Estimated by a model fitted to DFT

fcc Rh (100)/hexagonal NbN (10-11) interface by estimated r2SCAN+rVV10 → W$_{sep}$ 4.77 J m-2
hexagonal La (0001)/cubic CdTe (110) interface by estimated r2SCAN+rVV10 (remark: this method failed a lab check: work of separation) → W$_{sep}$ 1.68 J m-2
orthorhombic YGe$_{3}$ (010)/hexagonal Nb$_{2}$GaC (0001) interface by estimated r2SCAN+rVV10 → W$_{sep}$ 4.63 J m-2
tetragonal ZrO$_{2}$ (100)/trigonal Ge$_{2}$Sb$_{2}$Te$_{5}$ (0001) interface by estimated r2SCAN+rVV10 → W$_{sep}$ 0.47 J m-2
WC-type ZrTe (10-11)/cubic ScAl$_{3}$ (111) interface by estimated r2SCAN+rVV10 → W$_{sep}$ 2.24 J m-2
fcc Co (100)/CsCl-type PrCd (110) interface by estimated r2SCAN+rVV10 → W$_{sep}$ 3.07 J m-2
P4132 Ta3Al2C(110) on Pm-3m CsPbF3(110) by estimated r2SCAN+rVV10 (remark: this method failed a lab check: work of separation) → W$_{sep}$ 1.72 J m-2
hexagonal Sr (10-11)/orthorhombic Sr$_{2}$Sn (001) interface by estimated r2SCAN+rVV10 (remark: this method failed a lab check: work of separation) → W$_{sep}$ 0.74 J m-2
Fd-3m Bi2Ir2O7(100) on Cmcm ZrSi(010) by estimated r2SCAN+rVV10 → W$_{sep}$ 1.98 J m-2
Pm-3m PrB6(111) on Imma BaAg2(011) by estimated r2SCAN+rVV10 → W$_{sep}$ 1.06 J m-2
cubic Fe (110)/cubic Ni$_{3}$Ge (111) interface by estimated r2SCAN+rVV10 → W$_{sep}$ 4.15 J m-2
Os (0001) deposited on SnO2-terminated BaSnO$_{3}$ (001) (cubic perovskite structure) by estimated r2SCAN+rVV10 (remark: this method failed a lab check: a work of adhesion's change between two substrates) → W$_{sep}$ 2.29 J m-2